Surrogate-model predictions

Within ML-predicted r2SCAN+rVV10, Cmcm CrB(010)/P42/mnm ZnF2(110) (remark: this method failed a lab check: work of separation) is found to have a work of separation W_sep of 1.48 J/m2.